Estimated by a model fitted to DFT

Compound  Space group  System  Functional  Result
tetragonal SrTiO3  -  Sr at a site normally held by O in the first coordination shell of P occupying one Ti site  estimated HSE06  reaction energy gain for P_Ti(+1) + Sr_O(+4) → P_Ti–Sr_O(+5) 0.85 eV
SiGe, ordered as zinc blende (the real alloy is random)  -  P on Si's site next to Se on Ge's site  surrogate HSE06  binding energy (positive if they attract) (between neutral defects) 0.95 eV
HfSiO4  I41/amd  first-neighbour pair formed by Ag substituting for Hf and the Zn_Hf substitutional defect  estimated HSE06  binding energy with the Fermi level at the valence band's top 0.27 eV
diamond  -  Ga on the C sublattice in the first coordination shell of substitutional Sn on the C site  surrogate HSE06  charge-neutral pair binding energy 0.13 eV
zinc-blende GaAs  F-43m  nearest-neighbour pair of the Ga_As substitutional defect and C substituting for As  ML-estimated HSE06  binding energy at E_F = the valence band's top 0.48 eV
zircon, ZrSiO4  -  first-neighbour pair formed by the Cu_i defect and Ba at a site normally held by Si  surrogate HSE06  Fermi-level-dependent binding energy at the valence band's top -0.96 eV
wurtzite AlN  -  complex of magnesium in place of one aluminum atom and a beryllium atom at an interstitial site  ML-estimated HSE06  neutral complex dissociation energy 3.48 eV
rhombohedral LaAlO3  -  single Mn atom replacing Al in the first coordination shell of Sb substituting for La  ML-estimated HSE06  binding energy (positive if they attract) (Fermi level at the valence band's top) -0.38 eV
diamond-cubic Ge  -  Ba on the Ge site next to a Hf atom occupying a Ge site  ML-predicted HSE06  binding energy when E_F lies at mid-gap 0.61 eV
bulk 2H-WSe2  -  Zr on W's site next to interstitial Cl  ML-estimated HSE06  complex binding energy, Zr_W(-1) + Cl_i(+1) → Zr_W–Cl_i(0) 1.1 eV
2H-WS2  P63/mmc  Na_W-Ti_W complex  ML-estimated HSE06  binding energy (positive if they attract) (between neutral defects) 0.95 eV
h-BN  P63/mmc  single Al atom replacing B as a nearest neighbour of Ti substituting for B  ML-estimated HSE06  energy released by the reaction Al_B(0) + Ti_B(0) → Al_B–Ti_B(0) 0.33 eV
quartz (SiO2)  P3221  C-on-Si substitution immediately neighbouring substitutional Zn on the Si site  ML-estimated HSE06  pair binding energy at total charge -2 0.67 eV
diamond cubic Si  Fd-3m  Hf_Si-Ni_i complex  ML-estimated HSE06  defect-pair binding energy for Hf_Si(0) + Ni_i(0) → Hf_Si–Ni_i(0) 0.14 eV
InGaZnO4  P2/m  Be_Ga-La_In pair, an ordered alloy  ML-HSE06  binding energy (positive if they attract) (Fermi level at the conduction band's bottom) 0.18 eV
2H-MoS2  -  oxygen interstitial beside iron replacing a molybdenum atom  ML-HSE06  binding energy (positive if they attract) (Fe_Mo(0) + O_i(0) → Fe_Mo–O_i(0)) 0.05 eV